Surrogate-model predictions (not simulated directly):

With an ML model of a learned potential, we obtain for In$_{42}$Sb$_6$Te$_{52}$ glass a ρ of 5.48 g/cc.
With an ML model of a learned potential, we obtain for Si$_9$As$_{23}$Te$_{68}$ glass a ρ of 5.21 g/cc.
Calculations on Si$_{0.68}$La$_{0.32}$O$_{0.998}$N$_{0.561}$ glass with an ML model of a learned potential yield a ρ of 4.11 g/cc.
With an ML model of a learned potential, we obtain for Ge$_{18}$As$_{22}$Sb$_{24}$S$_{36}$ glass a ρ of 4.27 g/cc.
With an ML model of a learned potential, we obtain for Ge$_{35}$Sb$_{10}$Se$_{55}$ glass a ρ of 4.70 g/cc.
With an ML model of a learned potential, we obtain for Ge$_7$Si$_{27}$Te$_{49}$Se$_{17}$ glass a ρ of 4.11 g/cc.
Calculations on Si$_9$As$_{13}$Te$_{20}$Se$_{58}$ glass with an ML model of a learned potential yield a ρ of 4.25 g/cc.
With an ML model of a learned potential, we obtain for Si$_{0.44}$Al$_{0.38}$Y$_{0.18}$O$_{1.294}$N$_{0.284}$ glass a ρ of 3.22 g/cc.
With an ML model of a learned potential, we obtain for Sb$_{23}$Te$_{15}$Se$_{62}$ glass a ρ of 5.14 g/cc.
With an ML model of a learned potential, we obtain for Si$_{0.65}$Mg$_{0.29}$Ti$_{0.06}$O$_{1.14}$N$_{0.38}$ glass a ρ of 2.69 g/cc.
Calculations on amorphous Al–Si–O–N (26.2 at.% Al, 14.1 at.% Si, 44.2 at.% O and 15.5 at.% N) with an ML model of a learned potential yield a ρ of 2.84 g/cc.
Calculations on amorphous Si90La6Ta4 oxide with an ML model of a learned potential yield a ρ of 2.60 g/cc.
With an ML model of a learned potential, we obtain for amorphous Si–Mg–O–N (26 at.% Si, 15.9 at.% Mg, 38.3 at.% O and 19.7 at.% N) a ρ of 2.74 g/cc.
Calculations on 75SiO$_2$·18.8Al$_2$O$_3$·6.3Y$_2$O$_3$ glass with an ML model of a learned potential yield a ρ of 2.63 g/cc.
With an ML model of a learned potential, we obtain for Si$_{15}$As$_{38}$Sb$_{15}$Te$_{25}$Se$_7$ glass a ρ of 4.82 g/cc.
Calculations on 59.2SiO$_2$·22.5Ta$_2$O$_5$·18.3Y$_2$O$_3$ glass with an ML model of a learned potential yield a ρ of 4.81 g/cc.